Learned estimates of DFT results for materials that may not exist (not first-principles results):

Task: estimate the ML-HSE06 result for monoclinic GeSF (101) [P2/m] (from the bulk band edges).
Answer: ionisation energy 7.01 eV

Task: estimate the ML-r2SCAN result for tetragonal PbW6Ta13 [I4/mmm].
Answer: incompressibility 194 GPa